| formula | symmetry | theory | bulk/shear modulus ratio |
|---|---|---|---|
| intermetallic Ti8NiSn2 | C2/m | ML-r2SCAN | 2.27 |